Properties predicted by machine learning for materials that may not exist (not simulated directly).

Calculations on a V_O center in monoclinic HfO2 [#11] with ML-HSE06 (remark: further charges may be stable) yield a transition level ε(+/0) measured from the VBM of 4.13 eV.

With ML-r2SCAN+rVV10, we obtain for Fe(110) deposited on CoSi(001) (remark: this method failed a lab check) an interfacial work of separation of 4.13 J/m2.